crystal	space group	case	theory	remark	result
triclinic ordered BaMg$_{1.5}$Zn$_{0.5}$As$_{0.5}$P$_{1.5}$	P1	-	ML-hybrid DFT (HSE06)	-	optical permittivity ε$_{opt}$ 7.82
amorphous 30.7Ta$_{2}$O$_{5}$·54.9SrO·14.4TiO$_{2}$	-	-	an ML model of a learned potential	-	mass per unit volume 5.74 g/cc
orthorhombic OsInBa$_{4}$O$_{8}$	Cmmm	-	ML-DFT (r2SCAN)	-	modulus of rigidity (G) 53 GPa
interface of Al$_{0.5}$Ga$_{0.5}$As$_{0.875}$Sb$_{0.125}$ with Al$_{0.875}$Ga$_{0.125}$As$_{0.75}$Sb$_{0.25}$ on a (001) In$_{0.75}$Ga$_{0.25}$As substrate	-	-	ML-HSE06 + SOC	this method failed a lab check	band offset VBM(Al$_{0.5}$Ga$_{0.5}$As$_{0.875}$Sb$_{0.125}$) − VBM(Al$_{0.875}$Ga$_{0.125}$As$_{0.75}$Sb$_{0.25}$) 0.14 eV
orthorhombic SnNi$_{2}$	Pnma	-	ML-DFT (r2SCAN)	-	ħω_p (r²SCAN) 4.34 eV
Cs2Ru(NO)Br5·2H2O	P21/c	Cs migration by the vacancy mechanism, charge: 1, path: the easiest	ML-r²SCAN on a learned potential's paths	-	E$_{m}$ 0.47 eV
orthorhombic FeH$_{2}$	Pnma	-	ML-DFT (r2SCAN)	-	modulus of rigidity (G) 79 GPa
MgSiN$_{2}$(010) [Pna2$_{1}$]/CdP$_{2}$(100) [Pna2$_{1}$] junction	-	-	ML-r²SCAN+rVV10	this method failed a lab check	work of separation per unit area 1.02 J m-2
W5Mg	Cmmm	(131) surface	ML-r²SCAN+rVV10	-	specific surface energy 3.08 J m-2
tetragonal GaCuSiTe$_{4}$	I-4	-	ML-DFT (r2SCAN)	-	ε$_{elec}$ from r2SCAN 10.2
bilayer PoSe2	-	-	ML-r²SCAN+rVV10	this method failed a lab check	separation energy per unit area 0.290 J m-2
ML WSSe (S side down) on a Ti$_{2}$CCl$_{2}$ electrode	-	-	ML-r²SCAN+rVV10	-	work per unit area to rigidly separate the interface 0.29 J m-2
amorphous 64.9Ta$_{2}$O$_{5}$·15.3Al$_{2}$O$_{3}$·19.8SiO$_{2}$	-	-	ML-r²SCAN+rVV10	a learned potential made the glass	E 88 GPa
tetragonal Pd$_{7}$CuS$_{8}$	P-4	(001) face	ML-DFT (r2SCAN)	-	specific surface energy 0.90 J m-2
amorphous 27Ga$_{2}$O$_{3}$·45.4ZnO·14.9Al$_{2}$O$_{3}$·12.8SnO$_{2}$	-	-	ML-r²SCAN+rVV10	a learned potential made the glass	density (d) 5.03 g/cc
bilayer VSe3	-	-	ML-r²SCAN+rVV10	this method failed a lab check	separation energy per unit area 0.369 J m-2
ZrSi$_{2}$/ZnO(0001) Schottky junction	-	-	ML-r²SCAN with HSE06 band edges	this method failed a lab check	electron Schottky barrier -0.80 eV
In$_{40}$Ti$_{28}$Pt$_{19}$Zr$_{13}$ amorphous alloy	-	-	ML-DFT (r2SCAN)	a learned potential made the glass	density (d) 8.83 g/cc
amorphous Ni65La28P7	-	-	ML-DFT (r2SCAN)	a learned potential made the glass	density (d) 7.59 g/cc
I41/amd MoB(001) on I-42d AgGaS2(101)	-	-	ML-r²SCAN+rVV10 with HSE06 band edges	this method failed a lab check	electron Schottky barrier 0.89 eV
SrSnS3	Pnma	V on Sn's site, in the growth that favours it most	ML-r²SCAN with HSE06 band edges	further charges may be stable	E$_{form}$ (E$_{F}$ at midgap) 0.59 eV
monoclinic Co$_{8}$ScO$_{6}$	P2/m	(001) face	ML-DFT (r2SCAN)	-	work function φ 4.73 eV
orthorhombic YF$_{3}$	Pnma	-	ML-r²SCAN0	-	predicted band gap 7.71 eV
TlCoZrSe3	P21/m	-	ML-hybrid DFT (HSE06)	-	predicted band gap 1.18 eV
amorphous 77HfO<sub>2</sub>–13SnO<sub>2</sub>–10GeO<sub>2</sub> (mol%)	-	-	ML-DFT (r2SCAN)	a learned potential made the glass	ε(0) 17.1
stillwellite-type BaBPO$_{5}$	-	N dopant on an O site	ML-r²SCAN with HSE06 band edges	further charges may be stable	(0/-1) thermodynamic transition level above the valence band edge 2.31 eV
Pd$_{2}$Ga/Ga$_{2}$AsSb(001) Schottky junction	-	-	ML-r²SCAN with HSE06 band edges	this method failed a lab check	electron Schottky barrier 0.19 eV
triclinic IrIn$_{2}$KCsO$_{6}$	P1	-	ML-r²SCAN+U	-	formation energy -1.53 eV atom⁻¹
interface of GaAs with Al$_{0.125}$Ga$_{0.875}$As$_{0.25}$P$_{0.75}$ on a (110) GaAs substrate	-	-	ML-HSE06 + SOC	this method failed a lab check	band offset VBM(GaAs) − VBM(Al$_{0.125}$Ga$_{0.875}$As$_{0.25}$P$_{0.75}$) 0.30 eV
monoclinic ordered Ca$_{0.75}$Ba$_{1.25}$PtO$_{4}$	P2	(001) face	ML-DFT (r2SCAN)	-	E$_{vac}$ − E$_{VBM}$ 2.77 eV
ML α-In$_{2}$Se$_{3}$ (tetrahedral In down) on a Bi(01-12) electrode	-	-	ML-r²SCAN+rVV10 with HSE06 band edges	this method failed a lab check	electron Schottky barrier 0.29 eV
α-SrGeP$_{2}$O$_{8}$	-	-	ML-DFT (r2SCAN)	-	modulus of rigidity (G) 56 GPa